| Formula | Space group | System | Method | Remark | Result |
|---|---|---|---|---|---|
| rhombohedral CaGa2S2 | #166 | Ca–Ga antisite pair, charge: 0 | ML-r²SCAN | - | site-exchange energy for two neighboring atoms 1.98 eV |
| V3Ge/AlN(10-10) Schottky contact | - | - | ML-r²SCAN | - | γ_int 2.37 J/m² |
| hexagonal ScCr3Co2Ge3 | #176 | - | ML-r²SCAN | - | electron-phonon resistivity at 300 K 131 micro-ohm cm |
| tetragonal Li2ZnSiSe4 | #82 | neutral silicon monovacancy, Si-rich growth conditions | ML-r²SCAN+rVV10 | - | formation energy E_f 4.22 eV |
| orthorhombic FeAlN2 | #33 | - | ML-r²SCAN | - | total (electronic + ionic) dielectric constant 12.3 |
| orthorhombic AgNiSbSe3 | #19 | nickel antisite on the silver site | ML-HSE | further charges may be stable | (+1/0) donor level above the valence band 0.60 eV |
| melt-quenched amorphous Ti23.3Si10O66.7 | - | - | ML-r²SCAN | a learned potential made the glass | predicted electronic band gap taking tail states into account 2.94 eV |
| amorphous Zn47W33Ta15Al5 oxide | - | - | ML-r²SCAN with HSE06's shift | a learned potential made the glass; this method failed a lab check | predicted Tauc gap 4.22 eV |
| cubic Y12MgFe6 | #204 | - | ML-r²SCAN | - | plasma energy ħω_p 1.56 eV |
| melt-quenched amorphous Ca37.3Ga8.6Zn1.9O52.2 | - | - | ML-r²SCAN | a learned potential made the glass | static dielectric constant ε0 13.3 |
| monolayer HfSe2 on Ta(110) | - | - | ML-r²SCAN+rVV10 | - | unrelaxed work of adhesion 1.86 J/m² |
| tetragonal NdNbAsO | #129 | - | ML-r²SCAN | - | plasma energy ħω_p 3.17 eV |
| Zn2Si5Sb3P4 | P-1 | - | ML-r²SCAN | - | effective hole mass 0.44 mₑ |
| orthorhombic La2GePt3W | #47 | - | ML-r²SCAN | - | predicted electronic band gap 0.00 eV |
| orthorhombic CuNiMnS4 | #74 | (100) surface plane | ML-GGA-PBEsol | - | surface energy per unit area 0.69 J/m² |
| Li3Zn | Pm-3m | (111) surface | ML-GGA-PBEsol | - | surface energy per unit area 0.61 J/m² |
| monoclinic CoGeMo2Ru11O54 | #9 | - | ML-r²SCANh | without LO-TO splitting | ω_max(Γ) 1133 cm⁻¹ |
| cubic NbFeOsGa | #216 | - | ML-r²SCAN | - | plasma energy ħω_p 1.32 eV |
| Sc2SiAs | Cmcm | - | ML-r²SCAN | - | shear modulus 63 GPa |
| monoclinic Ba2Ru3S10 | #12 | - | ML-r²SCAN | - | effective hole mass 2.23 mₑ |
| B2 ThTe(110)/tetragonal Bi2O2Te(101) | - | - | ML-r²SCAN+rVV10 with HSE06 band edges | this method failed a lab check | electron injection barrier -0.73 eV |
| orthorhombic LiH2AsO4 | #33 | - | ML-r²SCAN | - | effective hole mass 14.9 mₑ |
| BaCdCrF7 | P2/c | - | ML-r²SCAN+U and HSE06 | - | optical dielectric constant 2.44 |
| trigonal Tl6Ta4O19 | #162 | (10-10) surface plane | ML-r²SCAN | - | surface energy per unit area 0.84 J/m² |
| Pbcn Mo2C(010) on R-3m SrCN2(01-12) | - | - | ML-r²SCAN+rVV10 with HSE06 band edges | this method failed a lab check | electron injection barrier 1.58 eV |
| trigonal CoYO(PO4) | #156 | (01-12) surface plane, from the bulk band edges | ML-HSE | - | valence band maximum below the vacuum level 6.87 eV |
| A15 Nb3Te(110)/tetragonal TeO2(101) | - | - | ML-r²SCAN+rVV10 with HSE06 band edges | this method failed a lab check | electron injection barrier 1.46 eV |
| β-Al0.75Ga1.25O3–β-Al0.5In0.25Ga1.25O3 heterointerface, coherently strained to (001)-oriented β-Al1.5In0.25Ga0.25O3 | - | - | an ML model of a dielectric-dependent hybrid + SOC | this method failed a lab check | VBM of β-Al0.75Ga1.25O3 relative to β-Al0.5In0.25Ga1.25O3 -0.16 eV |
| triclinic PdCrSiO6 | #1 | - | ML-r²SCAN | - | predicted electronic band gap 0.38 eV |
| triclinic K2Zn(H2P2O7)2·2H2O | #2 | nitrogen incorporated on the oxygen sublattice | ML-r²SCAN with HSE06 band edges | further charges may be stable | (0/-1) acceptor level above the valence band 2.63 eV |
| tetragonal LaPt2GaAl | #119 | (116) surface plane | ML-r²SCAN | - | surface energy per unit area 1.24 J/m² |
| Mn2CuNi2 | Amm2 | (001) surface | ML-RPBE | - | RPBE adsorption energy of N -0.46 eV |